Estimates from a network trained on simulations for known or invented materials

| compound | space group | system | functional | remark | result |
|---|---|---|---|---|---|
| La4Hf3SnMo4O24 | P4_2nm, no. 102 | at T = 300 K | ML-r²SCAN+U | - | κ_lat without phonon-isotope scattering 3.22 W/m-K |
| YPdAuNb2 | I-4m2, no. 119 | (112) slab | ML-r2SCAN meta-GGA | - | E_vac − E_F 3.85 eV |
| crystalline Hf3ZrN4 deposited on amorphous ZrO2 | - | - | ML-r2SCAN meta-GGA | a learned potential made the glass; this method failed a lab check | gate electrode EWF 3.46 eV |
| Te14H14ClNO2S | P-1, no. 2 | - | ML-r²SCAN+rVV10 | - | hole effective mass 1.58 m_0 |
| Tl3Ba2NpS6 | C2/m, no. 12 | - | ML-r²SCAN+rVV10 | - | CBM effective mass 7.1 m_0 |
| Hf3Sc4Al2Co8Ni4 | R3m, no. 160 | - | ML-r2SCAN meta-GGA | - | modulus of elasticity in shear 75 GPa |
| Cs4La3YS8 | R-3m, no. 166 | - | ML-r²SCAN+rVV10 | - | CBM effective mass 0.56 m_0 |
| non-crystalline Sr0.53Si0.47O1.03N0.29 | - | - | ML-r2SCAN meta-GGA | a learned potential made the glass | estimated gap with tail states 3.02 eV |
| EuSi2 contact on GaN(000-1) | - | - | ML-r2SCAN meta-GGA | - | γ_int 0.65 J m⁻² |
| Cu2MgSiSe3S | Pmn21 | - | ML-r²SCANh | - | estimated band gap 2.26 eV |
| LiGaThCl6 | P-31c, no. 163 | - | ML-r²SCAN+rVV10 | - | estimated band gap 3.50 eV |
| Ba2BeSi2O7 | P-42_1m, no. 113 | (102) slab | ML-r2SCAN meta-GGA | - | surface energy γ 0.94 J m⁻² |
| MgNi14In4SbMo4 | P2_1/m, no. 11 | (001) slab | ML-RPBE | - | RPBE-calculated adsorption energy E_ads for CO -0.56 eV |
| La5Zn2In10Ag | P4/mmm | - | ML-r2SCAN meta-GGA | - | modulus of elasticity in shear 32.0 GPa |
| ML MoS2 contacted by As(0001) | - | - | ML-r²SCAN+rVV10 | - | unrelaxed separation energy per unit area 0.28 J m⁻² |
| ordered ZnSe0.5S0.5 | Pna2_1, no. 33 | (100) slab, from the bulk band edges | ML-HSE06 hybrid DFT | - | ionization potential 6.50 eV |
| La5Sc | P3m1, no. 156 | La–Sc antisite pair, charge: 0 | ML-r2SCAN meta-GGA | - | energy cost of swapping two nearby atoms -0.02 eV |
| Ni5(PO4)3F | P6_3/m, no. 176 | - | ML-r2SCAN meta-GGA | - | CBM effective mass 20.7 m_0 |
| non-crystalline TiO2–Bi2O3 (68.4 mol% TiO2, 31.6 mol% Bi2O3) | - | - | ML-r²SCAN+rVV10 | a learned potential made the glass | per-atom formation energy -2.47 eV/atom |
| LiSi3BS8 | P-1, no. 2 | - | ML-HSE06 hybrid DFT | - | estimated band gap 3.70 eV |
| β-Ga1.5In0.5O3/β-Ga2O3 heterojunction (substrate: β-Ga2O3(010)) | - | - | an ML model of a dielectric-dependent hybrid with spin–orbit coupling | this method failed a lab check | valence band offset of β-In0.5Ga1.5O3 with respect to β-Ga2O3 0.05 eV |
| Fm-3m Ag(111) on P-4m2 Si3Ge(210) [diamond structure (310)], fit 2 | - | - | ML-r²SCAN+rVV10 with HSE06 band edges | this method failed a lab check | Schottky barrier height for electrons 0.54 eV |
| amorphous As41Ge25Se34 | - | - | ML-r²SCAN+rVV10 | a learned potential made the glass | per-atom formation energy -0.03 eV/atom |
| W2Sn | I4/mmm, no. 139 | (110) slab | ML-r2SCAN meta-GGA | - | surface energy γ 1.67 J m⁻² |